Machine-learning estimates, not calculations

With ML-predicted HSE06, we obtain for La on the Hf site next to a vacancy on the Hf site in monoclinic HfO2 a binding energy evaluated at mid-gap of -0.21 eV.